| crystal | space group | system | method | result |
|---|---|---|---|---|
| CsGaTeSe | Imm2, orthorhombic | - | ML-r2SCAN and r2SCAN+rVV10 | high-frequency dielectric constant 5.12 |
| Bi2Al4O9 | Pbam | (001) surface | ML-GGA-PBEsol | specific surface energy 0.86 J/m² |
| C6H16BF2O6P2 | P-1, triclinic | - | ML-HSE | estimated band gap Eg 7.57 eV |
| Nb(110)–1L-Bi2Se3 interface | - | - | ML-r2SCAN+rVV10 | Wad (unrelaxed) 5.31 J/m² |
| Co3Ni9O2F22 | P-31m, trigonal | - | ML-r2SCAN+U | mh 12.5 mₑ |
| Sc3SbP2 | P63/mmc, hexagonal | - | ML-r²SCAN | plasma energy 3.24 eV |
| SrSi on SiGe(110) | - | - | ML-r²SCAN | interface energy per unit area 0.44 J/m² |
| AgTeO4 | P-1, triclinic | at 300 K | ML-r²SCAN | isotopically pure κph 8.6 W m⁻¹ K⁻¹ |